Neural-network predictions for real and hypothetical materials (not calculations).

Task: estimate the ML-r2SCAN result for ZrTa44B90 (zirconium tantalum boride) (C2/m).
Answer: formation energy -0.70 eV per atom